Properties predicted by machine learning

Hg₇Si₂₅ (space group P1), Hg and Si on each other's sites, charge: 0 / ML-r²SCAN / energy to exchange two nearby atoms: 1.1 eV
Fe(110) on top of monazite-structured LaPO₄(010) / ML-r2SCAN+rVV10 (remark: this method failed a lab check) / work of separation: 0.8 J/m²